- Pd6SnAl5 (space group Immm): ML-r²SCAN estimated band gap 0.0 eV
- CaFeSi (space group Cmme), (001) surface plane: an ML model of the study of adsorption in HSE06 (starting from r2SCAN's structures) adsorption energy of S by HSE06 -2.4 eV
- LiBeCd2CuO5 (space group Pmc21), (100) surface, from the bulk band edges: ML-r²SCAN ionization potential 5.6 eV
- Sr2CdTeO6 (space group Fm-3m), (110) surface plane: ML-r2SCAN+rVV10 surface energy 1.4 J/m²
- Ge(100) covered by Mg2Y: ML-r2SCAN with HSE06 band edges (remark: this method failed a lab check) electron barrier 0.3 eV
- Cd(10-10)–ML ZrS3 interface: ML-r2SCAN+rVV10 unrelaxed work of separation 0.4 J/m²
- TbCuTeH2 (space group P6_3/mmc): ML-GGA-PBEsol (remark: 4f levels left out) estimated band gap 0.7 eV
- interface of In0.8125Ga0.1875As0.625Sb0.375 with InxGa1−xAs (x = 0.8125), strained to In0.3125Ga0.6875Sb (001): ML-HSE06 with spin–orbit coupling (remark: this method failed a lab check) hole barrier from the first layer into the second 0.1 eV
- monolayer PbI2 on Sn(101): ML-r2SCAN+rVV10 unrelaxed work of separation 0.2 J/m²
- a-Hf0.75La0.14Ti0.11O1.93: ML-r²SCAN (remark: a learned potential made the glass) static dielectric constant 21
- amorphous La50Pb50 oxynitride with 12% N: ML-r2SCAN+rVV10 (remark: a learned potential made the glass) Young's modulus 44 GPa
- SrMgZnGe2 (space group I-4m2): ML-r²SCAN shear modulus 35 GPa
- Fe8Rh (space group R-3), (10-10) surface: an ML model of the study of adsorption in HSE06+D4 (starting from r2SCAN's structures) adsorption energy of F by HSE06+D4 -1.4 eV
- K3AlTe3 (space group C2/c), Al on the Te site: an ML model of the study of a defect (r2SCAN+rVV10, against HSE06's band edges) (remark: further charges may be stable) defect's formation energy in mid-gap, under the growth that favours it 2.7 eV
- La4O (space group Pm-3m), (100) surface plane: ML-r2SCAN+rVV10 work function 2.7 eV
- WMoSSe3 (space group P-4m2): ML-r2SCAN+rVV10 hole mass 1.0 m_e